Surrogate-model predictions

estimated r²SCAN+rVV10 predicts that niobium disilicide (0001)/ZrMo2 (111) has a work of separation of 4.9 J/m².